Machine-learning estimates (not first-principles results):

With ML-r2SCAN+rVV10, we obtain for Au2HgIn (Pmmn) a shear modulus G of 15.6 GPa.

With ML-DFT-r2SCAN, we obtain for ScTa3N6 (F-43m) a shear modulus G of 77 GPa.

Calculations on YCu8Ag3 (R3m) with ML-DFT-r2SCAN yield a shear modulus G of 42.0 GPa.

Calculations on BaNiAuSn2 (P4/nmm) with ML-DFT-r2SCAN yield a shear modulus G of 29.8 GPa.

Calculations on CsBaCa12Hf3As13 (R3m) with ML-DFT-r2SCAN yield a shear modulus G of 18.8 GPa.

Calculations on CsKNaAlH2F4 (I-4m2) with ML-r2SCAN+rVV10 yield a shear modulus G of 23.5 GPa.

Calculations on Ba5Sr5Ca2Tb2Ir6 (I4/mmm) with ML-DFT-r2SCAN yield a shear modulus G of 12.8 GPa.

Calculations on Li4Ag2Te3 (P-3m1) with ML-r2SCAN+D4 yield a shear modulus G of 15.6 GPa.